These calculated values have been blurred a little, so none is exact

Calculations on the As–vacancy pair (VSi–AsSi) in diamond cubic Si (space group Fd-3m) with approximate hybrid DFT (HSE06) (remark: the host may rearrange around v_Si(-2)) yield a complex binding energy for (As_Si–V_Si) (q = -1) from As_Si (q = +1) + V_Si (q = -2) (positive = bound) of 2.11 eV.
With approximate hybrid DFT (HSE06), we obtain for a Mg-on-Hf substitution neighboring a F-on-O substitution (MgHf–FO) in o-HfO2 (space group Pca21) (remark: the host may rearrange around Mg_Hf(0)) a complex binding energy for neutral defects (positive = bound) of 5.18 eV.
With approximate hybrid DFT (HSE06), we obtain for a vanadium-on-Si substitution neighboring a P-on-C substitution in 4H-CSi a complex binding energy for p-type limit, E_F = E_v (positive = bound) of 0.52 eV.
With approximate hybrid DFT (HSE06), we obtain for interstitial O neighboring a Hf-on-Y substitution (O_i–Hf_Y) in cubic O3Y2 (space group Ia-3) a complex binding energy for (Hf_Y–O_i) (q = +1) from Hf_Y (q = +1) + O_i (q = 0) (positive = bound) of 0.14 eV.
With approximate hybrid DFT (HSE06), we obtain for a P-on-S substitution neighboring a Cl-on-S substitution (PS–ClS) in 2H-MoS2 a complex binding energy for neutral defects (positive = bound) of 1.36 eV.
Calculations on a N-on-O substitution neighboring a Ca-on-Zr substitution (NO–CaZr) in monoclinic O2Zr (space group P21/c) with approximate hybrid DFT (HSE06) (remark: Ca_Zr–N_O(+5) may not be converged; the host may rearrange around Ca_Zr(0)) yield a complex binding energy for (Ca_Zr–N_O) (q = +5) from Ca_Zr (q = 0) + N_O (q = +5) (positive = bound) of 1.29 eV.
Calculations on a Ge vacancy neighboring a Hf-on-Ge substitution (VGe–HfGe) in α-quartz GeO2 with approximate hybrid DFT (HSE06) (remark: v_Ge can rearrange into a lower defect) yield a complex binding energy for neutral defects (positive = bound) of 1.99 eV.
Calculations on a Mg-on-Si substitution neighboring a Hf-on-Si substitution (MgSi–HfSi) in β-N4Si3 with approximate hybrid DFT (HSE06) (remark: the host may rearrange around Hf_Si–Mg_Si(+1)) yield a complex binding energy for (Hf_Si–Mg_Si) (q = +1) from Hf_Si (q = 0) + Mg_Si (q = 0) + h⁺ (positive = bound) of 0.45 eV.
With approximate hybrid DFT (HSE06), we obtain for interstitial Ga neighboring a Ca-on-Ga substitution (Ga_i–Ca_Ga) in beta-Ga2O3 (space group C2/m) a complex binding energy for neutral defects (positive = bound) of 3.87 eV.
Calculations on Ge on Al's site next to La on Al's site in α-Al2O3 (space group R-3c) with approximate hybrid DFT (HSE06) yield a complex binding energy for p-type limit, E_F = E_v (positive = bound) of -0.25 eV.
Calculations on H at an interstitial site neighboring a Ti-on-Hf substitution (H_i–Ti_Hf) in zircon-type HfO4Si with approximate hybrid DFT (HSE06) yield a complex binding energy for (Ti_Hf–H_i) (q = -2) from Ti_Hf (q = -1) + H_i (q = -1) (positive = bound) of -0.2 eV.
With approximate hybrid DFT (HSE06), we obtain for an Y-on-Zr substitution neighboring a C-on-O substitution (YZr–CO) in ordered Hf0.5Zr0.5O2 (space group Pc) (ordered arrangement of the alloy atoms) a complex binding energy for (C_O–Y_Zr) (q = -3) from C_O (q = -2) + Y_Zr (q = -1) (positive = bound) of -1.21 eV.
Calculations on Li on Al's site next to Li on Al's site in wurtzite AlN (space group P63mc) with approximate hybrid DFT (HSE06) (remark: the host may rearrange around Li_Al–Li_Al(0); Li_Al–Li_Al can rearrange into a lower defect) yield a complex binding energy for neutral defects (positive = bound) of 0.84 eV.
Calculations on interstitial O neighboring an Al-on-La substitution (O_i–Al_La) in hexagonal La2O3 with approximate hybrid DFT (HSE06) (remark: the host may rearrange around Al_La–O_i(+2); the host may rearrange around O_i(+2)) yield a complex binding energy for Fermi level at the host's own trapped hole's level (positive = bound) of -0.1 eV.
With approximate hybrid DFT (HSE06), we obtain for a Sc-on-Mg substitution neighboring a Sc-on-Mg substitution (ScMg–ScMg) in MgO (space group Fm-3m) a complex binding energy for E_F = E_v + E_g/2 (positive = bound) of -0.6 eV.
With approximate hybrid DFT (HSE06), we obtain for an In-on-Ga substitution neighboring a Cd-on-Ga substitution (InGa–CdGa) in hexagonal GaN a complex binding energy for (Cd_Ga–In_Ga) (q = +1) from Cd_Ga (q = +1) + In_Ga (q = 0) (positive = bound) of -0.05 eV.
Calculations on a S-on-As substitution neighboring antisite As on the Ga sublattice (SAs–AsGa) in zinc-blende AsGa with approximate hybrid DFT (HSE06) yield a complex binding energy for (As_Ga–S_As) (q = +1) from As_Ga (q = 0) + S_As (q = +1) (positive = bound) of 1.32 eV.
With approximate hybrid DFT (HSE06), we obtain for a phosphorus–gallium divacancy (VP–VGa) in zinc-blende GaP (space group F-43m) (remark: v_Ga can rearrange into a lower defect; v_P can rearrange into a lower defect) a complex binding energy for (V_Ga–V_P) (q = -3) from V_Ga (q = -2) + V_P (q = -1) (positive = bound) of 1.78 eV.
Calculations on a N vacancy neighboring an O-on-N substitution (VN–ON) in h-BN (space group P63/mmc) with approximate hybrid DFT (HSE06) (remark: O_N–v_N(+1) has rearranged away from the named sites; O_N–v_N can rearrange into a lower defect) yield a complex binding energy for neutral defects (positive = bound) of -0.77 eV.
With approximate hybrid DFT (HSE06), we obtain for a W vacancy neighboring a Cl-on-S substitution (VW–ClS) in tungstenite (S2W) (space group P63/mmc) a complex binding energy for (Cl_S–V_W) (q = -1) from Cl_S (q = +1) + V_W (q = -2) (positive = bound) of 2.06 eV.
With approximate hybrid DFT (HSE06), we obtain for a F-on-O substitution neighboring a Cl-on-O substitution (FO–ClO) in wurtzite OZn a complex binding energy for (Cl_O–F_O) (q = +2) from Cl_O (q = +1) + F_O (q = +1) (positive = bound) of -0.43 eV.
With approximate hybrid DFT (HSE06), we obtain for F on O's site next to Hf on Al's site in rhombohedral LaAlO3 (space group R-3c) a complex binding energy for p-type limit, E_F = E_v (positive = bound) of -0.82 eV.
Calculations on interstitial O neighboring a C-on-Si substitution (O_i–C_Si) in alpha-quartz O2Si (space group P3221) with approximate hybrid DFT (HSE06) (remark: C_Si–O_i(-2) is lower with its parts further apart; some electrons of C_Si(-2) may be the host's own; the host may rearrange around C_Si(-2)) yield a complex binding energy for n-type limit, E_F = E_c (positive = bound) of -0.3 eV.
With approximate hybrid DFT (HSE06), we obtain for a selenium divacancy (VSe–VSe) in 2H-Se2W a complex binding energy for (V_Se–V_Se) (q = 0) from V_Se (q = 0) + V_Se (q = 0) (positive = bound) of 0.94 eV.